We used a machine-learned model to estimate what the named method would give for every value below; these are not calculations or measurements. Some random noise has been added.

The interfacial work of separation (both surfaces relaxed, impurity retained by the one that binds it more strongly) for Ag(001) on FeB-type HfSi(111) with 1.0e15 atoms/cm² of Zr between them (remark: this method has passed no lab check, and failed one on pairs that react), according to surrogate r2SCAN+rVV10, is about 2.6 J/m².
The short answer is that the surrogate r2SCAN+rVV10 film-substrate work of separation (including relaxation, with the impurity remaining on the surface where it is more stable) for a film of Ni(111) on ZrSiO4(101) (zircon structure) with a sheet density of 8.5e14 N atoms per cm² at the interface (remark: this method failed a lab check: a work of adhesion's change between two substrates) is 1.08 J/m2.
The surrogate r2SCAN+rVV10 functional places the work of separation (relaxed, with the impurity staying on whichever surface gives the lower energy) for Si3N4(10-10) (β-silicon nitride structure) covered first with B at 3.4 atoms per nm² and then with Pd(111) (remark: this method failed its lab check) at about 2.3 J/m2.
For Os(0001) on B-ended TiB2(0001) (aluminium diboride structure) with O at 2/3 monolayer coverage where the two meet (remark: this method has passed no lab check, and failed one on pairs that react), the relaxed work of adhesion at the surrogate r2SCAN+rVV10 level of theory is 1.1 J/m2.
Evaluating the relaxed interfacial work of separation for CaF2(111) (fluorite structure) coated with Cu(001), with Mn impurities at 3.9e14 cm⁻² at the boundary (remark: this method failed a lab check: a work of adhesion's change between two substrates) with surrogate r2SCAN+rVV10 gives about 0.99 J/m².
Based on surrogate r2SCAN+rVV10, the relaxed interfacial work of separation for Bi(0001) deposited over 1.29 ML of F on NiSi(111) (MnP structure) (remark: this method has passed no lab check, and failed one on pairs that react) is estimated at 0.4 J/m².
